Machine-learning estimates, not calculations

4H-SiC, Zn occupying one C site directly beside Ga at a site normally held by Si
functional: ML-estimated HSE06
binding energy evaluated at the valence band's top: 1.46 eV